Estimates, from a fitted model

For each compound: ML-estimated thermal conductivity λ [W/(m K)]; ML-estimated formation enthalpy [eV/atom]
Cd2Ge: 12.1, 0.01
Lu2S2O7: 4.16, -2.6
GePbSe3: 0.64, -0.41
PH4NO2 (P2_1/c): 1.84, -1.0
Nb4S3 (Pnma): 10.5, -1.0
Co3Ni3Sb4: 16.9, -0.23
KAg3S2: 0.470, -0.50
ZnCr0.5Au1.5S4: 1.33, -0.43
AgSn0.7Sb0.3Se2: 0.332, -0.29
Au(FeAs3)4: 4.23, -0.22
Cs5Bi3Cl14: 0.303, -1.7
SrZrY2Ag2S7: 0.82, -1.7
Cu3NbS3.92Se0.08: 3.80, -0.71
Si2Pt: 30.1, -0.44
KLa0.95Dy0.05Ti2O6: 2.29, -3.4
Lu3TaO7: 1.37, -3.7
FeLi4SO6: 2.57, -2.1
NiB4Se8: 4.92, -0.28
ZrPS3: 3.16, -1.2
Fe3P2H14O15F3: 2.51, -1.5
Mg0.1Mn0.9O2: 10.6, -1.9
B8S15Sr3: 2.41, -1.0
Rb5TaO5: 0.97, -2.2
CuIn0.2Bi1.8S4: 0.64, -0.37
Si3B4O12: 7.9, -2.9
SmNi4Sb12: 9.7, -0.31
WO0.06S1.94: 82, -0.9
Ti2Pt2O5: 4.93, -2.1
Ni0.97Co0.03Se2: 3.47, -0.35
Hf0.42Ti0.58Se2: 2.82, -1.3
Al3AsSe3: 2.59, -1.0
LiLaO2: 2.91, -3.1